Estimated by a model fitted to DFT

ML-estimated HSE06 run on rhombohedral lanthanum aluminate (R-3c), complex of La-site Ti and an Al vacancy (remark: shallow levels aren't counted) finished: trap level E_t − E_v (2−/3−) = 3.77 eV
ML-HSE06 run on α-quartz silica (P3_221), complex of Si-site As and Si-site Ca (remark: shallow levels aren't counted) finished: trap level E_t − E_v (2+/+) = 0.55 eV